{"formula": "yttrium monophosphide (YP)", "sg": "F-43m", "case": "for T = 300 K", "xc": "ML-r2SCAN", "specific-heat-weighted anharmonic phonon linewidth in percent of frequency": 0.92}
{"formula": "Ga3 La1 O7 Sr1", "sg": "Cmm2", "case": "for T = 300 K", "xc": "ML-r2SCAN", "κ_L along c [W/mK]": 1.48}